Estimated by a model fitted to DFT

SiO2 in P3221, Ga migration by the interstitial mechanism, α-quartz, charge +3; ML-r2SCAN; migration barrier 0.22 eV
m-HfO2, pair made of copper in an interstitial position and cobalt in an interstitial position; ML-HSE06; binding energy of the complex for (Co_i-Cu_i)••• from Co_i•• + Cu_i• (positive = bound) -0.13 eV
wurtzite GaN in P63mc, Sr on Ga's site next to a vacancy of Ga; ML-estimated HSE06; binding energy of the complex for (Sr_Ga-V_Ga)• from Sr_Ga× + V_Ga• (positive = bound) 2.58 eV
monoclinic ZrO2 in P21/c, pair made of a niobium atom occupying a zirconium lattice site and a barium atom occupying a zirconium lattice site; estimated HSE06 (remark: shallow levels aren't counted); trap depth E_c − E_t (2-/3-) 0.35 eV